# Output of a DFT surrogate for materials that may not exist

- orthorhombic Mg5ZnGa4Cu5Sn2Ir3 in Cmmm: ML-r²SCAN width of the energy range where the principal components of Re ε differ in sign 0.000 eV